Estimates, from a fitted model

Each compound, then its ML-estimated thermal conductivity [W/mK]
BaGa2SiSe6 = 0.65
Sm3Gd5O12 (samarium gadolinium oxide) = 2.50
BeCdS2 (beryllium cadmium sulfide) = 4.57
Ba3Ti2O7 (barium titanium oxide) = 1.55
AlH2SO5F (space group P2_1/c, #14) = 3.14
Au2Cl7Rb = 0.76
LaO (lanthanum oxide) = 42.8
BaSiTe3 (space group R-3, #148) = 0.62